These calculated values have been blurred a little, so none is exact.

Applied to a C49-TiSi2/Si(001) stack, with Sr segregation (remark: this method failed its lab check), approximate r²SCAN with HSE06 band edges gives the barrier height Φ_Bp as about 0.87 eV.
Applied to a V2H/ZnO(000-1) stack (remark: this method failed its lab check), approximate r²SCAN with HSE06 band edges gives the barrier height Φ_Bp as about 2.82 eV.
Entry for an IrSn/4H-SiC(000-1) stack (remark: this method failed its lab check): approximate r²SCAN with HSE06 band edges barrier height Φ_Bp = about 1.23 eV.
Checked the approximate r²SCAN+rVV10 with HSE06 band edges barrier height Φ_Bp for Pm-3m TiIr3(111) on Pnnm FeP2(010) (remark: this method failed a lab check: a barrier's change between two metals on one substrate) and got 1.17 eV.
Approximate r²SCAN with HSE06 band edges puts the barrier height Φ_Bp for a ScIr2/Si(001) stack (remark: this method failed its lab check) at about 0.5 eV.
We report the approximate r²SCAN with HSE06 band edges barrier height Φ_Bp for V3Si on amorphous ZrO2 (remark: a learned potential made the glass; doubtful) as 3.8 eV.
The approximate r²SCAN+rVV10 with HSE06 band edges prediction for the barrier height Φ_Bp of monoclinic TaAs2(10-1)/cubic AlP(110) (remark: this method failed a lab check: a barrier's change between two metals on one substrate) is about 1.6 eV.
Entry for a TiCu2Al/CdS(000-1) stack (remark: this method failed its lab check): approximate r²SCAN with HSE06 band edges barrier height Φ_Bp = about 1.37 eV.
The entry for crystalline Hf3NbN4 in contact with a-HfO2, interfacial oxygen 7 nm⁻² (remark: a learned potential made the glass; doubtful) records the approximate r²SCAN with HSE06 band edges barrier height Φ_Bp as 3.52 eV.
